Approximate values: calculated results with some random noise added.

Evaluating the metastable transition level above valence band (+1/0) for S on O's site in bixbyite In2O3 (Ia-3) with approximate DFT (r2SCAN) gives -0.1 eV.
When the C-Ti pair (C_O–Ti_Zr) in m-zirconium oxide is treated with approximate DFT (r2SCAN), the metastable transition level above valence band (+3/+2) is about 1.3 eV.
Using approximate DFT (r2SCAN), we find that the metastable transition level above valence band (-1/-2) for F on O's site next to Ti on Al's site in α-Al2O3 (R-3c) is about 6.2 eV.
The approximate hybrid DFT (HSE06) number for the metastable transition level above valence band (0/-1) of the Y-H pair (Y_Zr–H_i) in monoclinic ordered Hf0.5Zr0.5O2 (Pc, No. 7, ordered alloy phase) is about 5.68 eV.
Estimated metastable transition level above valence band (+2/+1) for C on O's site next to interstitial Ga in β-Ga2O3 (C2/m) (approximate DFT (r2SCAN)): 0.9 eV.
For a system consisting of the F-S pair (F_O–S_O) in β-gallia (C2/m, No. 12), the approximate hybrid DFT (HSE06) metastable transition level above valence band (+3/+2) is about 1.83 eV.
For Si on Hf's site next to Si on Hf's site in HfZrO4 (Pc, an ordered alloy) (remark: some electrons of Si_Hf–Si_Hf(-2) may be the host's own), the metastable transition level above valence band (-1/-2) expected from approximate hybrid DFT (HSE06) is 4.2 eV.
For a system consisting of the F-F pair (F_O–F_O) in bromellite (beryllium monoxide), the approximate hybrid DFT (HSE06) metastable transition level above valence band (-1/-2) is 8.20 eV.
The approximate DFT (r2SCAN) value of the metastable transition level above valence band (+1/0) for the Hf-N pair (Hf_Al–N_O) in rhombohedral perovskite lanthanum aluminum oxide is about 0.5 eV.
Turning to Si on N's site in β-Si3N4 (P63/m), the approximate hybrid DFT (HSE06) metastable transition level above valence band (0/-1) amounts to about 3.05 eV.
Question: For the B-O pair (B_Ga–O_As) in GaAs (gallium monoarsenide) (remark: B_Ga–O_As(-3) has rearranged away from the named sites), what is the metastable transition level above valence band (-2/-3) in approximate hybrid DFT (HSE06)? Answer: about 1.03 eV.
Going by approximate DFT (r2SCAN), the metastable transition level above valence band (-1/-2) for the F-P pair (F_O–P_Si) in orthorhombic Si2N2O (disilicon dinitride oxide) (Cmc2_1, No. 36) should be 3.71 eV.
The approximate DFT (r2SCAN) data give the metastable transition level above valence band (+1/0) for the vacancy-vacancy pair (V_Al–V_O) in rhombohedral lanthanum aluminum oxide (R-3c, No. 167) (remark: the host may rearrange around v_Al–v_O(+1)) as 0.1 eV.
